Estimated by a model fitted to DFT

We ran ML-predicted hybrid DFT (HSE06) on a pair made of F at an interstitial site and Na at an interstitial site in c-diindium trioxide and found that its binding energy of the complex (> 0 is attractive) for F(i)¹⁻ + Na(i)¹⁺ ⇌ (F(i)–Na(i))⁰ is 0.67 eV.